Output of a DFT surrogate (not simulated directly)

At the ML-r2SCAN+rVV10 level, trigonal MoOSSe (P-3m1, No. 164) shows an average acoustic velocity of 2.59 km s⁻¹.